Estimates, from a fitted model

Columns: ML-estimated band-gap energy [eV]; ML-estimated bulk modulus [GPa]; ML-estimated thermal conductivity λ [W/(cm K)]; ML-estimated formation enthalpy [eV/atom]
Er4 Hf1 S14 Sn2 Tl4, 1.83 42.1 0.0062 -1.36
SiCs0.19Cl0.81, 2.03 17.3 0.0195 -0.91
Mg1 Rb1 Sb1 Se3, 1.75 20.7 0.0066 -0.97
Ge2In2Te15Si12C12, 1.22 30.1 0.0346 0.06
Sr0.18Ba2.82Ti2O5F4 (space group I4/mmm, tetragonal), 3.56 81 0.0170 -3.66
K2 O10 Ti3 Y2, 3.37 128 0.0228 -3.32
Ba0.5Ca0.5RuO3, 0.28 159 0.0246 -2.06
HfV0.4P1.6O7, 2.95 67 0.0328 -2.92